ML-r2SCAN+rVV10 gives C12H18Br2 [No. 14] a predicted Eg of 4.5 eV. ML-DFT (r2SCAN) predicts that CaAsSbO6 [No. 163] (remark: without LO-TO splitting) has a top zone-centre optical mode of 725 cm⁻¹. ML-r2SCANh predicts that hafnium cadmium copper oxide (Hf3Cd2CuO9) [No. 99] (remark: without LO-TO splitting) has a top zone-centre optical mode of 772 cm⁻¹. ML-DFT (r2SCAN) gives EuAuIn4 [Cmcm] a predicted Eg of 0.0 eV. ML-r2SCAN+rVV10 predicts that Hf0.37Si0.33Mg0.21Ti0.09O1.79 glass (remark: a learned potential made the glass) has a per-atom formation energy of -3.3 eV atom⁻¹. ML-DFT (r2SCAN) predicts that Ta4Ge9Mo3Au2 [No. 164] has a predicted Eg of 0.0 eV. ML-r2SCAN+rVV10 with HSE06 band edges gives the SiC(110) (zinc blende type)/Mo(110) interface a Schottky barrier to the conduction band of 0.5 eV. ML-DFT (r2SCAN) predicts that the (331) surface of Li2Se [Fm-3m] (from the bulk band edges) has an ionization potential (IP) of 5.3 eV.